{"compound": "cubic ruthenium monosilicide", "space_group": "P213, no. 198", "system": "migration of the Ru interstitial, path: the easiest", "method": "ML-r²SCAN on a learned potential's paths", "migration energy ΔE_m [eV]": 0.92}
{"compound": "monoclinic yttrium niobate", "space_group": "P2/c, no. 13", "system": "v_{O} migration, ion charge: -2, path: the easiest", "method": "ML-r²SCAN on a learned potential's paths", "migration energy ΔE_m [eV]": 0.87}
{"compound": "SrDyCuTe3", "space_group": "P-1", "system": "Cu migration by the interstitial mechanism, charge: 1, path: the easiest", "method": "ML-HSE06 on a learned potential's paths", "migration energy ΔE_m [eV]": 0.60}
{"compound": "cubic calcium telluride", "space_group": "Fm-3m, no. 225", "system": "migration of the Ca interstitial, ion charge: 2, path: the easiest", "method": "ML-r²SCAN+rVV10 on a learned potential's paths", "migration energy ΔE_m [eV]": 0.78}
{"compound": "orthorhombic Cu3Sn", "space_group": "Cmcm, no. 63", "system": "v_{Cu} migration, path: the easiest", "method": "ML-r²SCAN on a learned potential's paths", "migration energy ΔE_m [eV]": 0.50}
{"compound": "ZnSnP2", "space_group": "I-42d", "system": "Zn migration by the vacancy mechanism, charge: 2, path: the easiest", "method": "ML-HSE06 on a learned potential's paths", "migration energy ΔE_m [eV]": 1.79}
{"compound": "orthorhombic ScTh3P2O3N", "space_group": "Imm2, no. 44", "system": "v_{O} migration, ion charge: -2, path: the easiest", "method": "ML-HSE06 on a learned potential's paths", "migration energy ΔE_m [eV]": 1.42}
{"compound": "rhombohedral Li4YMgP3", "space_group": "R3m, no. 160", "system": "v_{P} migration, ion charge: -3, path: the easiest", "method": "ML-r²SCAN+rVV10 on a learned potential's paths", "migration energy ΔE_m [eV]": 1.59}
{"compound": "rhombohedral antimony(III) selenide", "space_group": "R-3m, no. 166", "system": "v_{Se} migration, ion charge: -2, path: the easiest", "method": "ML-r²SCAN+rVV10 on a learned potential's paths", "migration energy ΔE_m [eV]": 0.72}
{"compound": "monoclinic CuAlSi2O6", "space_group": "C2/c, no. 15", "system": "migration of the Al interstitial, ion charge: 2, path: the easiest", "method": "ML-r²SCAN on a learned potential's paths", "migration energy ΔE_m [eV]": 1.48}
{"compound": "rhombohedral Sr6ScCr(GaO3)6", "space_group": "R-3, no. 148", "system": "v_{Sr} migration, ion charge: 2, path: the easiest", "method": "ML-r²SCAN+U on a learned potential's paths", "migration energy ΔE_m [eV]": 1.82}
{"compound": "monoclinic Pb2CdS3", "space_group": "P21/m, no. 11", "system": "migration of the Pb interstitial, ion charge: 2, path: the easiest", "method": "ML-r²SCAN+rVV10 on a learned potential's paths", "migration energy ΔE_m [eV]": 0.52}